Pb$_3$AuSbS$_5$ (space group Cm) was studied in ML-r2SCAN meta-GGA, where its elastic tensor component C$_{66}$ equals 18 GPa. Within ML-r2SCAN meta-GGA, VMnFeSi (space group F$\bar{4}$3m) is found to have a transport spin polarization of -11 %. Within ML-r2SCAN meta-GGA, Sc3RhHo2 (space group P-3m1) is found to have an elastic tensor component C$_{12}$ of 45 GPa. ZrTl$_6$V$_2$O$_{10}$ (space group R3) was studied in ML-r2SCAN meta-GGA, where its predicted rate of change of the minimum vertical gap with the natural logarithm of volume equals 2.7 eV. uranium iridium zirconium oxide (U₂IrZrO₆) (space group P2₁/c, no. 14) was studied in ML-r²SCAN+U, where its maximum phonon gap equals 20 cm^-1. Ba$_2$AlGe$_2$ (space group C2/m) was studied in ML-r2SCAN meta-GGA, where its cell volume per atom equals 31 Å³ per atom. Within ML-r2SCAN meta-GGA, LaMgNi$_2$Ga$_2$ (space group Fmm2) is found to have a small-sphere absorption in water over the 700–1350 nm range of 6.1 μm²/μm³. A Co-on-Ge substitution (Co$_{Ge}$) in Ag$_2$GeSiTe$_4$ (space group Cc) (growth conditions most conducive to defect formation) was studied in ML-r²SCAN+rVV10 with HSE06 band edges (remark: further charges may be stable), where its E$_{form}$ at the VBM (q = 0) equals 1.5 eV. Co-N-B glass (24 at.% N and 14 at.% B, balance Co) was studied in ML-r2SCAN meta-GGA (remark: a learned potential made the glass), where its average bond length equals 2.30 angstrom. Cd$_3$AsI$_3$ (space group Pm) was studied in ML-r²SCAN + spin-orbit coupling, where its hole-band spin splitting equals 0.1 meV. Within ML-r2SCAN meta-GGA, the (110) surface of Ca2MgTeO6 (space group Fm-3m) is found to have an energy of occupied surface states above the valence band maximum of 0.52 eV. Within ML-r²SCAN+rVV10, CsN$_3$(101) with a KBr(100) overlayer, coincidence cell 2 is found to have a dipole potential step across the interface of 0.5 eV.